a cubic Ar(100)/cubic PbSe(100) stack, coincidence cell 2 was studied in ML-r2SCAN+rVV10 with HSE06 band edges, where its valence offset (film less substrate) equals -6.47 eV.

an orthorhombic AlGaN₂(100) [wurtzite (11-20)]/monoclinic HfS₃(001) stack was studied in ML-r2SCAN+rVV10 with HSE06 band edges, where its valence offset (film less substrate) equals 0.41 eV.

a trigonal SrMg₂N₂(0001)/orthorhombic SrCaSi(100) stack was studied in ML-r2SCAN+rVV10 with HSE06 band edges, where its valence offset (film less substrate) equals -1.24 eV.

Within ML-r2SCAN+rVV10 with HSE06 band edges, a cubic CaF₂(110)/rhombohedral RbSmSe₂(0001) stack (remark: 4f levels left out) is found to have a valence offset (film less substrate) of -5.63 eV.

Within ML-r2SCAN+rVV10 with HSE06 band edges, Pmc21 ScAlN2(010) [wurtzite (10-10)] on I4/mmm Ba2ZrO4(001) is found to have a valence offset (film less substrate) of 1.82 eV.

a hexagonal LaBr₃(112̄0)/SiC(110) [F4̄3m] stack was studied in ML-r2SCAN+rVV10 with HSE06 band edges, where its valence offset (film less substrate) equals -1.40 eV.

Within ML-r2SCAN+rVV10 with HSE06 band edges, Pbam Pb3O4(100) on I-43d Bi4Ge3O12(100) is found to have a valence offset (film less substrate) of 0.86 eV.

Within ML-r2SCAN+rVV10 with HSE06 band edges, an orthorhombic CdP₂(100)/tetragonal SnF₄(001) stack is found to have a valence offset (film less substrate) of 4.97 eV.

Within ML-r2SCAN+rVV10 with HSE06 band edges, a monoclinic ScAl₃N₄(010) [wurtzite (11-20)]/cubic Cs₂PbCl₆(111) stack is found to have a valence offset (film less substrate) of 1.25 eV.

a cubic LiI(110)/orthorhombic SrTa₂O₆(100) stack was studied in ML-r2SCAN+rVV10 with HSE06 band edges, where its valence offset (film less substrate) equals 2.60 eV.

Within ML-r2SCAN+rVV10 with HSE06 band edges, an orthorhombic ZrO₂(110)/orthorhombic ScAlN₂(110) [wurtzite (10-10)] stack, coincidence cell 2 is found to have a valence offset (film less substrate) of -1.61 eV.

a rhombohedral Bi₂Se₃(0001)/rhombohedral Sb₂Te₂Se(0001) stack was studied in ML-r2SCAN+rVV10 with HSE06 band edges, where its valence offset (film less substrate) equals -0.92 eV.

Within ML-r2SCAN+rVV10 with HSE06 band edges, Pnma AlO2H(100) on P63/mmc MoTe2(0001) is found to have a valence offset (film less substrate) of -2.91 eV.

a triclinic Mg₂V₂O₇(001)/trigonal SrMg₂N₂(101̄1) stack was studied in ML-r2SCAN+rVV10 with HSE06 band edges, where its valence offset (film less substrate) equals -3.11 eV.

a cubic AlAs(110)/cubic LaP(100) stack was studied in ML-r2SCAN+rVV10 with HSE06 band edges, where its valence offset (film less substrate) equals -0.57 eV.

Within ML-r2SCAN+rVV10 with HSE06 band edges, an orthorhombic Au₂O₃(110)/rhombohedral RbLuSe₂(101̄4) stack is found to have a valence offset (film less substrate) of -0.80 eV.

a trigonal BaMg₂Bi₂(0001)/orthorhombic Ta₃N₅(001) stack was studied in ML-r2SCAN+rVV10 with HSE06 band edges, where its valence offset (film less substrate) equals 2.18 eV.

a cubic GaSb(100)/tetragonal Dy₂O₂Te(103) stack was studied in ML-r2SCAN+rVV10 with HSE06 band edges (remark: 4f levels left out), where its valence offset (film less substrate) equals 1.27 eV.

an orthorhombic Bi₂TeO₆(010)/tetragonal CuGaTe₂(110) stack was studied in ML-r2SCAN+rVV10 with HSE06 band edges, where its valence offset (film less substrate) equals -2.37 eV.

P42/mnm MnO2(100) on R-3m CuAlO2(01-12), fit 2 was studied in ML-r2SCAN+rVV10 with HSE06 band edges, where its valence offset (film less substrate) equals -0.69 eV.

a cubic ZnAl₂O₄(100)/cubic BaSnO₃(110) stack, coincidence cell 3 was studied in ML-r2SCAN+rVV10 with HSE06 band edges, where its valence offset (film less substrate) equals -0.13 eV.

a rhombohedral BaNiF₆(101̄0)/orthorhombic BaTiO₃(100) stack, coincidence cell 2 was studied in ML-r2SCAN+rVV10 with HSE06 band edges, where its valence offset (film less substrate) equals -2.44 eV.

P-3m1 BaMg2Bi2(10-11) on Fm-3m Ba2MgWO6(110) was studied in ML-r2SCAN+rVV10 with HSE06 band edges, where its valence offset (film less substrate) equals 4.17 eV.

P4/nmm SrHCl(001) on P3221 SiO2(10-10), fit 2 was studied in ML-r2SCAN+rVV10 with HSE06 band edges, where its valence offset (film less substrate) equals 2.47 eV.

Within ML-r2SCAN+rVV10 with HSE06 band edges, I41/amd TaBO4(110) on P-3m1 La2O2Se(0001) is found to have a valence offset (film less substrate) of -2.95 eV.

a hexagonal SrP(101̄0)/tetragonal ZrO₂(001) stack was studied in ML-r2SCAN+rVV10 with HSE06 band edges, where its valence offset (film less substrate) equals 4.15 eV.

a tetragonal CoF₂(101)/trigonal SiO₂(101̄0) stack was studied in ML-r2SCAN+rVV10 with HSE06 band edges, where its valence offset (film less substrate) equals 1.99 eV.

Within ML-r2SCAN+rVV10 with HSE06 band edges, Fd-3m Si(111) on R-3m CdCN2(01-12) is found to have a valence offset (film less substrate) of 1.48 eV.

Within ML-r2SCAN+rVV10 with HSE06 band edges, an orthorhombic BaSiO₃(001)/orthorhombic Bi₂SiO₅(100) stack is found to have a valence offset (film less substrate) of -0.50 eV.

a trigonal Mg₃Nb₆O₁₁(112̄0)/cubic C(100) stack was studied in ML-r2SCAN+rVV10 with HSE06 band edges, where its valence offset (film less substrate) equals 0.78 eV.

a tetragonal Ba₃TiS₅(001)/cubic GaP(100) stack was studied in ML-r2SCAN+rVV10 with HSE06 band edges, where its valence offset (film less substrate) equals -0.31 eV.

Within ML-r2SCAN+rVV10 with HSE06 band edges, a rhombohedral LaAlO₃(0001)/cubic SrTe(100) stack is found to have a valence offset (film less substrate) of -3.16 eV.